# Neural-network predictions for real and hypothetical materials (not simulated directly)

When Hf and Ac on each other's sites in Ac2Hf2O7 [Fd-3m] (charge: 0) is calculated with ML-r2SCAN, the energy to exchange two nearby atoms is 2.92 eV. We ran ML-r2SCAN on the Ge–Si exchange defect in Ti₄GeSi₇ [I2₁2₁2₁] (charge: 0) and found that its energy to exchange two nearby atoms is -0.05 eV. When the Pd–H exchange defect in Pd₄Cu₃H₃ [I4mm] (charge: 0) is calculated with ML-r2SCAN, the energy to exchange two nearby atoms is 1.00 eV. We ran ML-r2SCAN on Ge and Eu on each other's sites in Eu5Ge3 [I4/mcm] (charge: 0) and found that its energy to exchange two nearby atoms is 3.13 eV. When the Rh–Si exchange defect in SrRh₂Si₂ [I4/mmm] (charge: 0) is calculated with ML-r2SCAN, the energy to exchange two nearby atoms is 3.85 eV. When the Zn–S exchange defect in SrZnS₂ [P1̄] (charge: 0) is calculated with ML-r²SCAN+rVV10, the energy to exchange two nearby atoms is 4.79 eV. When the Pd–Al exchange defect in ScAl₂Cd₃Pd [Pnma] (charge: 0) is calculated with ML-r2SCAN, the energy to exchange two nearby atoms is 0.76 eV. We ran ML-r2SCAN on the Ir–Pt exchange defect in IrPt [P6₃/mmc] (charge: 0) and found that its energy to exchange two nearby atoms is 0.18 eV. We ran ML-r2SCAN on the In–Pt exchange defect in Pt₅InGe [P4/mmm] (charge: 0) and found that its energy to exchange two nearby atoms is 1.78 eV. We ran ML-r2SCAN on the Ge–Zr exchange defect in ZrV₆Ge₆ [P6/mmm] (charge: 0) and found that its energy to exchange two nearby atoms is 3.47 eV. We ran ML-r2SCAN on the Pd–Sc exchange defect in ScMg₅Pd₂ [P2/m] (charge: 0) and found that its energy to exchange two nearby atoms is 1.50 eV. We ran ML-r2SCAN on Ba and Sr on each other's sites in Ba7Sr4LaZn12 [Cmme] (charge: 0) and found that its energy to exchange two nearby atoms is -0.07 eV. We ran ML-r2SCAN on As and Ga on each other's sites in BaGaAsO5 [P3121] (charge: 0) and found that its energy to exchange two nearby atoms is 2.12 eV. When Ag and In on each other's sites in AgInMo2O8 [P2/c] (charge: 0) is calculated with ML-r2SCAN, the energy to exchange two nearby atoms is 0.80 eV. We ran ML-r2SCAN on the N–O exchange defect in Zn₄Ta₆ON₁₂ [I4̄3m] (charge: 0) and found that its energy to exchange two nearby atoms is 0.34 eV. When the Rh–Sb exchange defect in Pt₂RhSb [Cmmm] (charge: 0) is calculated with ML-r2SCAN, the energy to exchange two nearby atoms is 1.70 eV. We ran ML-r2SCAN on Ge and Si on each other's sites in Ge3Si [Pnma] (charge: 0) and found that its energy to exchange two nearby atoms is -0.04 eV. We ran ML-r2SCAN on Cu and Zr on each other's sites in Zr2Cu4Se7O [I41/amd] (charge: 0) and found that its energy to exchange two nearby atoms is 1.82 eV. We ran ML-r2SCAN on the Sr–W exchange defect in SrPd₈Pt₆W₃₁ [P1] (charge: 0) and found that its energy to exchange two nearby atoms is 4.64 eV. We ran ML-r²SCAN+rVV10 on the Cd–Sn exchange defect in CdAl₂SnAs₄ [I4̄] (charge: 0) and found that its energy to exchange two nearby atoms is 0.79 eV. When the Zn–Sr exchange defect in Sr₃Pd₂Zn₄ [C2/m] (charge: 0) is calculated with ML-r2SCAN, the energy to exchange two nearby atoms is 2.01 eV. When Ga and Sb on each other's sites in FeGaSb [Fddd] (charge: 0) is calculated with ML-r2SCAN, the energy to exchange two nearby atoms is 0.49 eV. We ran ML-r2SCAN on the Si–B exchange defect in SiB₂N₃ [P6̄] (charge: 0) and found that its energy to exchange two nearby atoms is 2.02 eV. When Sn and Dy on each other's sites in DyCuSn [Cmce] (charge: 0) is calculated with ML-r2SCAN, the energy to exchange two nearby atoms is 3.26 eV.